Estimated by a model fitted to DFT

trigonal MgAl2C2 (0001)/tetragonal PbTiO3 (100); ML-r2SCAN+rVV10; work of separation 2 J m⁻²
fcc Al (111)/tetragonal CrO2 (100); ML-r2SCAN+rVV10; work of separation 2.5 J m⁻²
cubic SrZrO3 (110)/cubic Y2Ti2O7 (110); ML-r2SCAN+rVV10; work of separation 1.6 J m⁻²
hexagonal TaSi2 (10-10)/orthorhombic Pd3Te2 (010); ML-r2SCAN+rVV10; work of separation 3 J m⁻²
tetragonal Pd4S (001)/cubic HfW2 (100); ML-r2SCAN+rVV10; work of separation 5.6 J m⁻²
β-Mo2N (101)/cubic Ca (111); ML-r2SCAN+rVV10; work of separation 2.5 J m⁻²
Pm-3m CoGa(110) on F-43m GaAs(110); ML-r2SCAN+rVV10 (remark: this method failed a lab check: work of separation); work of separation 1.5 J m⁻²
B2 TiRe (100)/perovskite YScO3 (100); ML-r2SCAN+rVV10 (remark: this method failed a lab check: work of separation); work of separation 2.3 J m⁻²